ML-r²SCAN with HSE06 band edges gives Ta2B on SiGe(110) (remark: this method failed a lab check) an electron barrier of 0.56 eV.
ML-r²SCAN+rVV10 predicts that monolayer BiOI on graphite has a unrelaxed work of separation of 0.26 J/m².